{"formula": "ordered Mg0.4Zn0.6In4Te0.6Se0.4P4", "sg": "R3m, rhombohedral", "case": "tellurium hopping between interstitial positions, ion charge: 1, path: the easiest", "xc": "ML-HSE06 on a learned potential's paths", "migration energy [eV]": 0.63}
{"formula": "CHO", "sg": "P-1, triclinic", "case": "vacancy-mediated oxygen self-diffusion, ion charge: -2, path: the easiest", "xc": "ML-r2SCAN on a learned potential's paths", "migration energy [eV]": 0.84}
{"formula": "Tl2PbCl8", "sg": "C2/m", "case": "Cl migration by the interstitial mechanism, charge: -1, path: the easiest", "xc": "ML-HSE06 on a learned potential's paths", "migration energy [eV]": 0.58}
{"formula": "Cu3Mg", "sg": "Pm-3m, cubic", "case": "vacancy-mediated copper self-diffusion, path: the easiest", "xc": "ML-r2SCAN on a learned potential's paths", "migration energy [eV]": 0.64}
{"formula": "Ra4HfO6", "sg": "R-3c, rhombohedral", "case": "vacancy-mediated oxygen self-diffusion, ion charge: -2, path: the easiest", "xc": "ML-r2SCAN on a learned potential's paths", "migration energy [eV]": 0.57}
{"formula": "CsGaTeS", "sg": "Cc", "case": "Cs migration by the interstitial mechanism, charge: 2, path: the easiest", "xc": "ML-r2SCAN on a learned potential's paths", "migration energy [eV]": 0.08}
{"formula": "CdGa2SiAs4", "sg": "I-42m, tetragonal", "case": "vacancy-mediated cadmium self-diffusion, ion charge: 2, path: the easiest", "xc": "ML-r2SCAN+rVV10 on a learned potential's paths", "migration energy [eV]": 1.41}
{"formula": "CuSO4·H2O", "sg": "P-1", "case": "Cu migration by the vacancy mechanism, charge: 2, path: the easiest", "xc": "ML-r2SCAN on a learned potential's paths", "migration energy [eV]": 1.29}
{"formula": "Ac2O2Se", "sg": "I4/mmm, tetragonal", "case": "vacancy-mediated oxygen self-diffusion, ion charge: -2, path: the easiest", "xc": "ML-r2SCAN on a learned potential's paths", "migration energy [eV]": 0.85}
{"formula": "CaFe2B10O19", "sg": "C2, monoclinic", "case": "vacancy-mediated calcium self-diffusion, ion charge: 2, path: the easiest", "xc": "ML-r2SCAN on a learned potential's paths", "migration energy [eV]": 3.14}
{"formula": "HfTe2", "sg": "P-3m1, trigonal", "case": "vacancy-mediated tellurium self-diffusion, path: the easiest", "xc": "ML-r2SCAN+rVV10 on a learned potential's paths", "migration energy [eV]": 1.64}
{"formula": "ZnPdO3", "sg": "R-3, rhombohedral", "case": "vacancy-mediated zinc self-diffusion, ion charge: 3, path: the easiest", "xc": "ML-HSE06 on a learned potential's paths", "migration energy [eV]": 1.03}
{"formula": "Cs3MgMn2Cl9", "sg": "R3m, rhombohedral", "case": "vacancy-mediated magnesium self-diffusion, ion charge: 1, path: the easiest", "xc": "ML-r2SCAN+U+rVV10 on a learned potential's paths", "migration energy [eV]": 1.59}
{"formula": "Y3RuO7", "sg": "Amm2, orthorhombic", "case": "vacancy-mediated yttrium self-diffusion, ion charge: 2, path: the easiest", "xc": "ML-HSE06 on a learned potential's paths", "migration energy [eV]": 1.80}
{"formula": "Sc5Mo3Ru", "sg": "P63/mcm", "case": "Sc migration by the interstitial mechanism, path: the easiest", "xc": "ML-r2SCAN on a learned potential's paths", "migration energy [eV]": 0.35}
{"formula": "Na2NiMnO4", "sg": "P2/m, monoclinic", "case": "vacancy-mediated oxygen self-diffusion, ion charge: -2, path: the easiest", "xc": "ML-r2SCAN+U on a learned potential's paths", "migration energy [eV]": 1.32}
{"formula": "LuPdSi", "sg": "Pnma, orthorhombic", "case": "palladium hopping between interstitial positions, path: the easiest", "xc": "ML-r2SCAN on a learned potential's paths", "migration energy [eV]": 0.65}
{"formula": "InGaO2", "sg": "R32", "case": "Ga migration by the vacancy mechanism, charge: -1, path: the easiest", "xc": "ML-HSE06 on a learned potential's paths", "migration energy [eV]": 1.30}
{"formula": "RaRuO3", "sg": "R-3m", "case": "O migration by the vacancy mechanism, path: the easiest", "xc": "ML-r2SCAN on a learned potential's paths", "migration energy [eV]": 1.65}
{"formula": "V3NiPt4", "sg": "Pmmm, orthorhombic", "case": "vacancy-mediated nickel self-diffusion, path: the easiest", "xc": "ML-r2SCAN on a learned potential's paths", "migration energy [eV]": 1.56}
{"formula": "Mn4S3O", "sg": "P-43m", "case": "Mn migration by the vacancy mechanism, charge: 2, path: the easiest", "xc": "ML-r2SCAN+rVV10 on a learned potential's paths", "migration energy [eV]": 0.77}
{"formula": "Ag3AsS4", "sg": "Pmn21", "case": "Ag migration by the vacancy mechanism, charge: 1, path: the easiest", "xc": "ML-r2SCAN on a learned potential's paths", "migration energy [eV]": 0.33}
{"formula": "La16C", "sg": "P3m1", "case": "La migration by the vacancy mechanism, path: the easiest", "xc": "ML-r2SCAN on a learned potential's paths", "migration energy [eV]": 0.48}
{"formula": "Zn2HfO4", "sg": "P4122, tetragonal", "case": "vacancy-mediated oxygen self-diffusion, ion charge: -2, path: the easiest", "xc": "ML-r2SCAN on a learned potential's paths", "migration energy [eV]": 0.88}
{"formula": "CaSb2Te4", "sg": "R-3m, rhombohedral", "case": "vacancy-mediated tellurium self-diffusion, ion charge: -2, path: the easiest", "xc": "ML-HSE06 on a learned potential's paths", "migration energy [eV]": 1.14}
{"formula": "B2O3", "sg": "Ia-3", "case": "O migration by the vacancy mechanism, charge: -2, path: the easiest", "xc": "ML-r2SCAN on a learned potential's paths", "migration energy [eV]": 0.85}
{"formula": "Ba2SiO4", "sg": "Pnma", "case": "Ba migration by the vacancy mechanism, charge: 2, path: the easiest", "xc": "ML-r2SCAN+U on a learned potential's paths", "migration energy [eV]": 1.68}
{"formula": "Hf3Zr2In", "sg": "Cmmm, orthorhombic", "case": "vacancy-mediated indium self-diffusion, path: the easiest", "xc": "ML-r2SCAN on a learned potential's paths", "migration energy [eV]": 1.60}
{"formula": "Mn2B", "sg": "I4/mcm, tetragonal", "case": "vacancy-mediated manganese self-diffusion, path: the easiest", "xc": "ML-r2SCAN on a learned potential's paths", "migration energy [eV]": 1.72}
{"formula": "Sc13Ga4PtO13", "sg": "R-3m, rhombohedral", "case": "vacancy-mediated oxygen self-diffusion, path: the easiest", "xc": "ML-r2SCAN on a learned potential's paths", "migration energy [eV]": 2.00}
{"formula": "BaF2", "sg": "I41/amd, tetragonal", "case": "barium hopping between interstitial positions, ion charge: 2, path: the easiest", "xc": "ML-r2SCAN on a learned potential's paths", "migration energy [eV]": 0.84}
{"formula": "Y3AlTe6", "sg": "P3m1", "case": "Te migration by the interstitial mechanism, path: the easiest", "xc": "ML-HSE06 on a learned potential's paths", "migration energy [eV]": 0.50}